Estimates from a network trained on simulations for materials that may not exist (not simulated directly).

Formula & Space group & System & Theory & Remark & Result \\
\hline
AsGa3S14Ti4 & P4/mbm, tetragonal & - & ML-r²SCAN & - & K0 45.3 GPa \\
Al0.75Ga0.25As/InP on InP(001) & - & - & ML-HSE06 with spin–orbit coupling & this method failed a lab check & VBO (first layer relative to the second layer) 0.21 eV \\
Co2FeAl(100) [Fm-3m] deposited on As(0001) [R-3m] & - & - & ML-r2SCAN+rVV10 & this method failed a lab check & W_sep 2.86 J/m^2 \\
AuIn2(111) contact to 1L WSSe (S side down) & - & - & ML-r2SCAN+rVV10 & - & work of adhesion W_adh for rigid separation 0.42 J/m^2 \\
MnFe3Nb8O24 (manganese iron niobium oxide) & P1, triclinic & - & ML-r2SCAN+U & without LO-TO splitting & highest-frequency Γ mode without LO–TO splitting 869 cm^-1 \\
Sc3As2 (scandium arsenide) & Pnma, orthorhombic & (100) face & ML-r²SCAN & - & WF 3.44 eV \\
Ag4CdP12 (silver cadmium phosphide) & P21/c, monoclinic & - & ML-r2SCAN+rVV10 & without LO-TO splitting & highest-frequency Γ mode without LO–TO splitting 473 cm^-1 \\
CuAl on In2AsP(110) & - & - & ML-r²SCAN & - & areal energy density of the interface 0.95 J/m^2 \\